Machine-learning estimates, not calculations

Q: What does ML-r²SCAN+rVV10 give for YPd3 (110)/HfN (100)?
A: The work of separation is 2.9 J/m².

Task: estimate the ML-r²SCAN+rVV10 result for BaAl2O4 (0001)/rhombohedral Ga2O3 (10-11).
Answer: work of separation 2.4 J/m²

Task: estimate the ML-r²SCAN+rVV10 result for P21/m TaSe3(001) on F-43m ZnTe(110) (remark: this method failed a lab check: work of separation).
Answer: work of separation 0.3 J/m²

Q: What does ML-r²SCAN+rVV10 give for NdB6 (111)/LaH2 (110)?
A: The work of separation is 1.3 J/m².

Q: What does ML-r²SCAN+rVV10 give for TiAlN2 (110) [rock salt (100)]/LiPd (10-10)?
A: The work of separation is 2.1 J/m².

Task: estimate the ML-r²SCAN+rVV10 result for TaB2 (10-12)/Yb (100).
Answer: work of separation 2.6 J/m²

Task: estimate the ML-r²SCAN+rVV10 result for CaWO4 (001)/GeSb2Te4 (0001).
Answer: work of separation 0.3 J/m²

Task: estimate the ML-r²SCAN+rVV10 result for ZrW2 (111)/NdGa2 (0001).
Answer: work of separation 3.9 J/m²

Q: What does ML-r²SCAN+rVV10 give for HfSi (110)/GaP (110) (remark: this method failed a lab check: work of separation)?
A: The work of separation is 1.7 J/m².

Task: estimate the ML-r²SCAN+rVV10 result for PdSi (011)/LaOF (101) (remark: this method failed a lab check: work of separation).
Answer: work of separation 1.1 J/m²

Task: estimate the ML-r²SCAN+rVV10 result for Zr5Al3C (10-10)/AgAlSe2 (110) (remark: this method failed a lab check: work of separation).
Answer: work of separation 1.8 J/m²

Q: What does ML-r²SCAN+rVV10 give for monoclinic MoO2 (010)/CuAu3 (111)?
A: The work of separation is 1 J/m².

Q: What does ML-r²SCAN+rVV10 give for a Pb (001) coating on B2O3 (01−11) (remark: this method failed a lab check: a work of adhesion's change between two substrates)?
A: The work of separation is 0.3 J/m².

Q: What does ML-r²SCAN+rVV10 give for Cmcm YSi(010) on Pm-3m VTc(111)?
A: The work of separation is 3.2 J/m².

Task: estimate the ML-r²SCAN+rVV10 result for a Bi (0001) coating on NbC (001) (remark: this method has passed no lab check, and failed one on pairs that react).
Answer: work of separation 0.7 J/m²

Task: estimate the ML-r²SCAN+rVV10 result for CuAu3 (100)/NiAl (110).
Answer: work of separation 3.1 J/m²